# Predictions of a model fitted to DFT for possibly hypothetical materials (not calculations)

According to an ML model of a learned potential, amorphous S75Ge25 has a mass density ρm of 2.3 g cm⁻³. According to an ML model of a learned potential, amorphous Ge48Si6As5Te15Se26 (at.%) has a mass density ρm of 4.7 g cm⁻³. At the ML model of a learned potential level, amorphous As oxynitride with 37% N shows a mass density ρm of 4.0 g cm⁻³. At the ML model of a learned potential level, amorphous Si61Y28Mg11 oxynitride with 36% N shows a mass density ρm of 3.5 g cm⁻³. According to an ML model of a learned potential, amorphous Si81Mg19 oxynitride with 7% N has a mass density ρm of 2.4 g cm⁻³. According to an ML model of a learned potential, amorphous Si0.59Sc0.19La0.13Al0.09O1.07N0.48 has a mass density ρm of 3.5 g cm⁻³. At the ML model of a learned potential level, amorphous Si0.6Sr0.34Y0.06O1.07N0.38 shows a mass density ρm of 3.5 g cm⁻³. According to an ML model of a learned potential, amorphous Ge32Sb42Te26 (at.%) has a mass density ρm of 5.7 g cm⁻³. At the ML model of a learned potential level, amorphous MgO–SiO2–TiO2–Al2O3 (50 mol% MgO, 42.9 mol% SiO2, 5.1 mol% TiO2, 2 mol% Al2O3) shows a mass density ρm of 2.7 g cm⁻³. At the ML model of a learned potential level, amorphous Ga2O3-Al2O3 (molar ratio 97:3) shows a mass density ρm of 4.2 g cm⁻³. At the ML model of a learned potential level, a-Si-Y-O-N (cation ratio Si:Y = 81:19, N/(N+O) = 0.4) shows a mass density ρm of 3.2 g cm⁻³. At the ML model of a learned potential level, amorphous Ga7As24Te3Se66 (at.%) shows a mass density ρm of 4.4 g cm⁻³. At the ML model of a learned potential level, amorphous As24Sb24Se52 (at.%) shows a mass density ρm of 4.8 g cm⁻³. According to an ML model of a learned potential, amorphous Si79Ta21 oxide has a mass density ρm of 3.2 g cm⁻³. At the ML model of a learned potential level, amorphous Si0.84Ti0.16O1.13N0.58 shows a mass density ρm of 2.7 g cm⁻³. At the ML model of a learned potential level, amorphous Ge12Si18As16Se54 (at.%) shows a mass density ρm of 3.7 g cm⁻³. At the ML model of a learned potential level, amorphous Sc2O3–SiO2–TiO2–MgO (29.9 mol% Sc2O3, 42.9 mol% SiO2, 15.6 mol% TiO2, 11.7 mol% MgO) shows a mass density ρm of 3.2 g cm⁻³. At the ML model of a learned potential level, amorphous Al9S91 (at.%) shows a mass density ρm of 2.0 g cm⁻³. According to an ML model of a learned potential, amorphous Si51Sr34Y15 oxide has a mass density ρm of 3.6 g cm⁻³. According to an ML model of a learned potential, amorphous SiO2–La2O3–Al2O3 (73.4 mol% SiO2, 20.9 mol% La2O3, 5.7 mol% Al2O3) has a mass density ρm of 3.8 g cm⁻³. According to an ML model of a learned potential, amorphous Si11As52Te37 (at.%) has a mass density ρm of 4.8 g cm⁻³. At the ML model of a learned potential level, amorphous As51Sr49 oxynitride with 22% N shows a mass density ρm of 4.3 g cm⁻³. At the ML model of a learned potential level, amorphous Sc57Si22Y15Al6 oxide shows a mass density ρm of 3.7 g cm⁻³. According to an ML model of a learned potential, amorphous Si0.49Al0.36Y0.15O1.54N0.13 has a mass density ρm of 3.0 g cm⁻³. According to an ML model of a learned potential, amorphous Al2O3–La2O3–SiO2 (38.9 mol% Al2O3, 38.1 mol% La2O3, 23 mol% SiO2) has a mass density ρm of 4.5 g cm⁻³. At the ML model of a learned potential level, amorphous SiO2–Y2O3 (98 mol% SiO2, 2 mol% Y2O3) shows a mass density ρm of 2.3 g cm⁻³. According to an ML model of a learned potential, amorphous Si11As36Se40S13 (at.%) has a mass density ρm of 3.6 g cm⁻³. According to an ML model of a learned potential, amorphous Ga26Se57S17 (at.%) has a mass density ρm of 4.1 g cm⁻³. At the ML model of a learned potential level, amorphous Sc2O3–La2O3–SiO2 (33.3 mol% Sc2O3, 29.3 mol% La2O3, 37.4 mol% SiO2) shows a mass density ρm of 4.6 g cm⁻³. According to an ML model of a learned potential, amorphous As68Y32 oxynitride with 28% N has a mass density ρm of 4.6 g cm⁻³. At the ML model of a learned potential level, amorphous Ge29As32Te33Se6 (at.%) shows a mass density ρm of 5.0 g cm⁻³. According to an ML model of a learned potential, amorphous As13Ga11S67Se9 has a mass density ρm of 2.8 g cm⁻³.